Approximate values from a learned model for real and hypothetical materials

- K2U6S9 [P-3m1]: ML-r2SCAN estimated band gap 0.00 eV
- a-Si0.62Al0.32Ca0.06Ox: ML-r2SCAN+rVV10 (remark: a learned potential made the glass) density 2.45 g/cm³